Machine-learned estimates follow: all values approximate what the named method would give, and none is a calculation or measurement. Some random noise has been added.

For the Be (hcp)/Ge(110) heterointerface hosting the Sc interstitial (remark: an idealized interface), the interface segregation energy at the ML-predicted r2SCAN level of theory is -1.9 eV.
The entry for Sb on a host lattice site at the buried interface of Ta3Sn (relaxed from COD 4123983)-covered Si(111) (remark: an idealized interface) records the ML-predicted r2SCAN best-site segregation energy (interface minus semiconductor interior) as -0.6 eV.
The ML-predicted r2SCAN number for the minimum segregation energy (interface minus semiconductor interior, at the most favourable site) of Zn at an interstitial site at the Si(110) face beneath a layer of PtSn4 (remark: an idealized interface) is -2.42 eV.
Next is interstitial Au where amorphous Al0.9Mg0.1O1.45 meets SiGe(001) (remark: an idealized interface; a learned potential made the glass), where ML-predicted r2SCAN puts the interface segregation energy at -1.9 eV.
With exchange and correlation described by ML-predicted r2SCAN, the minimum segregation energy (interface minus semiconductor interior, at the most favourable site) for Au at an interstitial site at the interface that Si(001) forms with Sb (remark: an idealized interface) is -2.65 eV.
Checked the ML-predicted r2SCAN bulk-to-interface transfer energy (dopant energy at the best interface site minus that in the semiconductor) for substitutional N on the Si site at an interface site in the V3Ge (relaxed from COD 1538974)/Si(001) stack (remark: an idealized interface) and got -3.30 eV.
